Rough figures, taken from calculations and perturbed at random.

Turning to Mg on Zr's site next to Si on Zr's site in monoclinic ZrO2 (P21/c), the approximate r²SCAN binding energy (positive if they attract) (Mg_Zr(-2) + Si_Zr(0) → Mg_Zr–Si_Zr(-2)) amounts to 0.49 eV.
Entry for Sn in place of Ge or Si at the interface of Si0.75Ge0.25 on Si(001) (1.69×10¹⁴ per cm²) (remark: the alloy is an ordered stand-in): approximate HSE06 segregation energy (from the interior of Si) = -0.06 eV.
If approximate r2SCAN+rVV10 with HSE06 band edges is used for C (110) (Fd3̄m) on a La₂Hf₂O₇ (110) (Fd3̄m) substrate, the resulting valence offset (film less substrate) is about 1.09 eV.
System: a substitutional C impurity at the Si site complexed with the F interstitial in alpha-quartz SiO₂ (No. 154) (remark: C_Si–F_i(+1) can rearrange into a lower defect; C_Si–F_i can rearrange into a lower defect; F_i(+1) can rearrange into a lower defect; F_i can rearrange into a lower defect); functional: approximate PBE0; binding energy (positive if they attract) (C_Si(0) + F_i(+1) → C_Si–F_i(+1)): 2.2 eV.
The short answer is that the approximate r²SCAN shift of the band offsets (GaAs less Ge) for Se in place of Ge at the interface of GaAs on Ge(001) (0.78×10¹⁴ per cm²) is about 0.19 eV.
Going by approximate r²SCAN, the transition level above valence band (+4/+2) for S on O's site next to Ti on Hf's site in monoclinic HfO2 (P21/c) should be 1.49 eV.
Evaluating the segregation energy per defect for the Σ3(111) grain boundary of rhodium with solute Cl in interstice 1 with approximate LDA (VASP, on a learned potential's structure, mesh ang: 32) gives -1.58 eV.
Approximate r2SCAN (VASP, unrelaxed, k points: 4) puts the shift of the electron barrier for P for Si in plane 1 (site 3, with 2 Ni and 2 Si as neighbours) at a contact of amorphous Ni0.50Si0.50 on Si, sample 2 at about -0.25 eV.
Approximate HSE06 | B incorporated on Ga or In sites at the In₀.₅Ga₀.₅As/InP(001) heterojunction interface (1.43×10¹⁴ per cm²) | segregation energy (from the interior of InP) | about -0.11 eV
We report the approximate dielectric-dependent hybrid+SOC electron barrier from the first layer into the second for a BaHf₀.₂₅Ti₀.₇₅O₃/PbHf₀.₂₅Ti₀.₇₅O₃ heterostructure on a (001) PbHf₀.₂₅Ti₀.₇₅O₃ substrate (remark: this method failed a lab check: barrier for electrons) as about 0.33 eV.
We consider carbon substituted for germanium or silicon at the interface of Si₀.₇₅Ge₀.₂₅ grown on Si(001) (1.69×10¹⁴ per cm²) (remark: the alloy is an ordered stand-in), for which the approximate HSE06 shift of the band offsets (Si0.75Ge0.25 less Si) is 0.01 eV.
Within approximate r2SCAN+rVV10 with HSE06 band edges, the hole barrier from the lower sheet into the upper for CdI2 on Cu2WS4 (remark: this method failed a lab check: barrier for holes) comes to -0.1 eV.
What does approximate HSE06 give for the binding energy (positive if they attract) (Al_Si(-1) + F_O(-1) → Al_Si–F_O(-2)) of a substitutional Al impurity at the Si site complexed with a substitutional F impurity at the O site in sinoite (Si₂N₂O)? -0.47 eV.
The value we adopt for the approximate HSE06 binding energy (positive if they attract) (between neutral defects) of Ca on Al's site next to Mg on Al's site in wurtzite AlN (P63mc) is about 0.85 eV.
Result for Al incorporated on the Ga sublattice at the InAs-on-GaSb(001) interface (0.66×10¹⁴ per cm²), approximate r²SCAN level, segregation energy (from the interior of GaSb): about 0.02 eV.
Modelling C migration by the vacancy mechanism in In2O3 (Ia-3, bixbyite, on O's site, paired with a vacancy of O, charge 0) (remark: r2SCAN's barrier changed by -0.36 eV from the smaller supercell to the larger, so it may not be converged in the cell's size) with approximate HSE06, one finds that the migration barrier (at least along [1 1 1]) is about 1.91 eV.
The short answer is that the approximate r2SCAN+rVV10 with HSE06 band edges electron barrier for Fd-3m YPt2(110) on R-3c LaAlO3(10-14) (remark: this method failed a lab check: a barrier's change between two metals on one substrate) is about 2.46 eV.
